| formula | space group | theory | IR intensity of the most intense mode [km/mol] |
|---|---|---|---|
| KCaLaF6 | Cmcm | ML-r²SCAN | 508 |